Approximate values from a learned model for real and hypothetical materials

We ran ML-r2SCAN on potassium rhodium selenide (KRhSe2) (space group R-3m, no. 166) and found that its electron band mass is 0.37 mₑ.